# Values estimated by a neural network for materials that may not exist

With ML-r²SCAN, we obtain for monoclinic Ba₃La₄Sc₉Zn₁₃Au₂ [C2] a θ_D of 240 K.